Surrogate-model predictions

Within ML-r2SCAN+rVV10, P63/mmc Pt2B(0001) on I4/mmm Gd2BiO2(103) is found to have a work of separation of 2.16 J/m².